Estimated by a model fitted to DFT

Task: estimate the surrogate HSE06 result for Al on Si's site next to As on O's site in α-quartz SiO2 (remark: shallow levels aren't counted).
Answer: transition level above valence band (-1/-2) 5.43 eV

Q: What does ML-estimated HSE06 give for Br on O's site next to a vacancy of Hf in monoclinic HfO2 (remark: shallow levels aren't counted)?
A: The thermodynamic +1/-1 level above the valence band is 1.74 eV.

Q: What does estimated HSE06 give for a single W atom replacing Ga and interstitial Ni side by side in wurtzite GaN (remark: shallow levels aren't counted)?
A: The ε(0/-1) referenced to the valence band edge is 3.14 eV.

Task: estimate the estimated HSE06 result for a complex of one B atom in place of a host Ga atom and Zn occupying one Ga site at nearest-neighbour separation in beta-Ga2O3 (C2/m) (remark: shallow levels aren't counted).
Answer: (0/-1) level measured from the valence band maximum 1.25 eV

Task: estimate the surrogate HSE06 result for the K_i defect adjacent to C on the Al sublattice in wurtzite AlN (remark: shallow levels aren't counted).
Answer: E(+2/+1) − E_VBM 3.27 eV

Q: What does ML-predicted HSE06 give for a complex of one Ni atom in an interstitial position and the Ni-on-Mg substitution at nearest-neighbour separation in B1 MgO (remark: shallow levels aren't counted)?
A: The transition level for 0/-1 relative to the VBM is 5.13 eV.

Q: What does ML-estimated HSE06 give for an I_N substitution next to O replacing a N atom in β-Si3N4 (remark: shallow levels aren't counted)?
A: The position of the +3/+1 level above the VBM is 2.5 eV.

Q: What does ML-predicted HSE give for Ga on P's site next to interstitial vanadium (V, which isn't a vacancy) in zinc-blende GaP (F-43m) (remark: shallow levels aren't counted)?
A: The transition level above valence band (0/-1) is 1.41 eV.

Q: What does ML-predicted HSE06 give for a complex of C at an O site and Fe replacing a Hf atom in HfZrO4 (Pc) (an ordered alloy) (remark: shallow levels aren't counted)?
A: The transition level for 0/-1 relative to the VBM is 3.64 eV.

Q: What does ML-estimated HSE06 give for S substituting for O as a nearest neighbour of Fe on the Al sublattice in α-Al2O3 (remark: shallow levels aren't counted)?
A: The transition level above valence band (+5/+3) is 0.28 eV.

Task: estimate the surrogate HSE06 result for the Nb_In-Sr_In complex in bixbyite In2O3 (remark: shallow levels aren't counted).
Answer: E(+2/+1) − E_VBM 0.06 eV

Q: What does ML-predicted HSE06 give for the C_Si-Co_Si pair in beta-SiC (remark: shallow levels aren't counted)?
A: The 0/-1 charge-state transition energy above the VBM is 1.46 eV.